These calculated values have been blurred a little, so none is exact

With approximate HSE06 hybrid DFT, we obtain for the (Nᵢ + Nᵢ) complex in monoclinic HfO₂ a transition level above valence band (-1/-2) of 2.99 eV.